A fitted model's guesses

| crystal | symmetry | theory | zero point energy [meV/atom] |
|---|---|---|---|
| SrThP2S8 | P42/mbc | ML-r2SCAN+rVV10 | 46.2 |
| CaMn2As2 | I4/mmm | ML-r²SCAN | 29.0 |
| HfSnSeS3 | Pmn21 | ML-r2SCAN+rVV10 | 33.8 |
| NbMnSi | P-62m | ML-r²SCAN | 46.2 |
| MgAl2Te4 | Pc | ML-r2SCAN+rVV10 | 31.3 |
| Na2LiAlO3 | Pmc2_1 | ML-r²SCAN | 69.5 |
| thallic fluoride (TlF3) | P321 | ML-r²SCAN | 43.6 |
| Ti2Nb4BSb2Au6N3 | P-3m1 | ML-r²SCAN | 40.2 |
| Ag2NiO4 | C2/c | ML-r2SCAN+U | 61.1 |
| Lu2Ge2O7 | C2/m | ML-r²SCAN | 69.4 |
| SmCd2H7 | P41212 | ML-r²SCAN | 138 |
| SrLaFe3O7 | Cmm2 | ML-r²SCAN | 59.6 |
| Ca2SeS | P-4m2 | ML-r2SCAN+rVV10 | 32.6 |
| CaSrBiFeO6 | R3 | ML-r2SCAN+U | 56.0 |
| Sm2(CO2)3 | C2/m | ML-r²SCAN | 101 |
| NaBaBi | P-62m | ML-r2SCAN+rVV10 | 17.3 |
| Rb2O | Fm-3m | ML-r2SCAN+rVV10 | 24.2 |
| Cs2Rb6Pd | P-3m1 | ML-r²SCAN | 12.1 |
| OsVO2 | P-4m2 | ML-r2SCAN+rVV10 | 63.7 |
| SbF5 | Pnma | ML-r2SCAN+rVV10 | 57.6 |
| Sr2TiSiIr2O12 | P-31c | ML-r²SCAN | 71.1 |
| Sc4TiMg5 | I4/mmm | ML-r²SCAN | 34.6 |
| Cs2AgRuBr5Cl3 | P3m1 | ML-r2SCAN+rVV10 | 21.6 |
| Sr3Sc2Ge3O12 garnet | - | ML-r²SCAN | 67.6 |